Neural-network predictions for known or invented materials:

We ran ML-DFT-r2SCAN on Ca2Fe2TaN5 (P1) and found that its hole Frohlich coupling is 1.8.